Surrogate-model predictions (not calculations).

When a neutral nitrogen vacancy defect in monoclinic ZrSc4N4 [C2/m] (N-rich) is calculated with ML-r²SCAN, the energy of formation is 4.70 eV.
When a-SiO2/(Dy,Pm)O_x/a-HfO2 (Dy:Pm = 75:25 in the interlayer) is calculated with ML-r²SCAN (remark: a learned potential made the glass; this method failed a lab check; the HfO2 is largely crystalline), the ΔV_T is -0.430 V.